Estimated by a model fitted to DFT

surrogate r2SCAN+rVV10 run on SrMg(100)/ZrOS(100) (remark: this method failed a lab check: work of separation) finished: interface separation energy = 2.1 J/m²
surrogate r2SCAN+rVV10 run on monoclinic Ga2O3(100)/SrHfO3(010) finished: interface separation energy = 1.9 J/m²